At the ML model of the study of adsorption in HSE06 (starting from r2SCAN's structures) level, the Ti<sub>4</sub>Ga<sub>2</sub>N<sub>3</sub>(10-10) surface (No. 164) shows an O adsorption energy (HSE06) of -1.72 eV. According to an ML model of a dielectric-dependent hybrid + spin-orbit coupling, the β-Ga<sub>1.75</sub>Al<sub>0.25</sub>O<sub>3</sub>/β-Ga<sub>2</sub>O<sub>3</sub> heterojunction grown on β-Al<sub>0.75</sub>In<sub>0.25</sub>GaO<sub>3</sub>(001) (remark: this method failed a lab check) has a conduction band step from β-Al<sub>0.25</sub>Ga<sub>1.75</sub>O<sub>3</sub> to β-Ga<sub>2</sub>O<sub>3</sub> of -0.18 eV. According to ML-DFT-r2SCAN, AlZnLi<sub>4</sub>As<sub>3</sub> (No. 8) has an elastic shear modulus of 37.9 GPa. At the ML-DFT-r2SCAN level, the (11-1) surface of BeAl4S7 (C2) shows a γ<sub>surf</sub> of 0.60 J m-2. According to ML-HSE06 + spin-orbit coupling, the Ge/Al<sub>0.0625</sub>Ga<sub>0.9375</sub>As<sub>0.75</sub>P<sub>0.25</sub> heterojunction grown on GaAs(001) (remark: this method failed a lab check) has a conduction band step from Ge to Al<sub>0.0625</sub>Ga<sub>0.9375</sub>As<sub>0.75</sub>P<sub>0.25</sub> of 0.15 eV. At the ML-r2SCAN+rVV10 level, the rhombohedral Ir<sub>3</sub>Te<sub>8</sub>(21-34) surface shows a γ<sub>surf</sub> of 0.86 J m-2. At the ML-r2SCAN+rVV10 with HSE06 band edges level, the monolayer MoSi<sub>2</sub>N<sub>4</sub>/Mo(110) interface (remark: this method failed a lab check) shows an n-type Schottky barrier height of -0.05 eV. According to ML-DFT-r2SCAN, Rh<sub>2</sub>Pt<sub>3</sub>Ni<sub>6</sub>Mn<sub>2</sub>K<sub>2</sub> (No. 8) has a formation energy per atom of -0.09 eV/atom.